# Approximate values from a learned model for materials that may not exist

When a neutral missing S atom (v_S) in Ti4FeS8 in C2/m, No. 12 (S-rich chemical potentials) is calculated with ML-r2SCAN, the formation energy is 2.6 eV.

When Au3LaS3(111) in Fddd, No. 70 is calculated with ML-r²SCAN+rVV10, the ionization potential is 5.5 eV.

When AgF(0001) in P-6m2, No. 187 (from the bulk band edges) is calculated with ML-HSE06, the ionization potential is 8.1 eV.

When the (100) surface of LaAsO4 in I41/amd is calculated with ML-r2SCAN, the ionization potential is 7.4 eV.

When melt-quenched amorphous In0.61Hf0.39O1.695 is calculated with ML-r²SCAN+rVV10 (remark: a learned potential made the glass), the formation energy is -2.6 eV/atom.

When W8Mo8ZnTa in I4/mmm, No. 139 is calculated with ML-r²SCAN, from the Fermi surface, the mean plasma frequency is 4.9 eV.

We ran ML-r2SCAN on melt-quenched amorphous Si0.74Mg0.17Ta0.09O1.875 (remark: a learned potential made the glass) and found that its formation energy is -2.9 eV/atom.

When melt-quenched amorphous La0.65Bi0.23Hf0.12O1.56 is calculated with ML-r2SCAN (remark: a learned potential made the glass), the static dielectric constant is 25.